Properties predicted by machine learning for known or invented materials (not calculations):

[ML-r2SCAN+U] lanthanum silver iron oxide La3Ag2FeO6 (C2/m), (401) facet: surface energy per unit area = 0.66 J/m²